A fitted model's guesses for possibly hypothetical materials:

[ML-r²SCAN+rVV10] monoclinic CaGeS2 (space group P2_1/m), absolute temperature 300 K: lattice thermal conductivity without isotope scattering = 2.91 W m⁻¹ K⁻¹
[ML-r²SCAN] trigonal NbLuO3 (space group P3m1), absolute temperature 300 K: lattice thermal conductivity without isotope scattering = 16.6 W m⁻¹ K⁻¹
[ML-r²SCAN+rVV10] trigonal ZnSrSiS4 (space group P3_1), absolute temperature 300 K: lattice thermal conductivity without isotope scattering = 1.42 W m⁻¹ K⁻¹
[ML-r²SCAN+rVV10] rhombohedral Ga4C3 (space group R-3m): directionally averaged lattice thermal conductivity κl at room temperature for a monoisotopic composition (Peierls–Boltzmann equation, r2SCAN) = 15.3 W m⁻¹ K⁻¹
[ML-r²SCAN] monoclinic Ta4YGd7O20 (space group C2/m), absolute temperature 300 K: lattice thermal conductivity without isotope scattering = 4.8 W m⁻¹ K⁻¹
[ML-r²SCAN] rhombohedral GePd3O8 (space group R-3m), absolute temperature 300 K: lattice thermal conductivity without isotope scattering = 59 W m⁻¹ K⁻¹
[ML-r²SCAN] BaGe2S5 (space group Pccn): directionally averaged lattice thermal conductivity κl at room temperature for a monoisotopic composition (Peierls–Boltzmann equation, r2SCAN) = 1.31 W m⁻¹ K⁻¹
[ML-r²SCAN] TlAc3O6 (space group R-3), at 300 K: lattice thermal conductivity without isotope scattering = 4.3 W m⁻¹ K⁻¹
[ML-r²SCAN] triclinic TbBO3 (terbium orthoborate) (space group P-1), absolute temperature 300 K: lattice thermal conductivity without isotope scattering = 3.4 W m⁻¹ K⁻¹
[ML-r²SCAN+rVV10] La2CoTiS5 (space group P21/c), at 300 K: lattice thermal conductivity without isotope scattering = 2.03 W m⁻¹ K⁻¹
[ML-r²SCAN+rVV10] monoclinic Tb4Si3S12 (space group P2_1/c), absolute temperature 300 K: lattice thermal conductivity without isotope scattering = 0.92 W m⁻¹ K⁻¹
[ML-r²SCAN] orthorhombic Sc2Se2Te (space group Immm), absolute temperature 300 K: lattice thermal conductivity without isotope scattering = 6.0 W m⁻¹ K⁻¹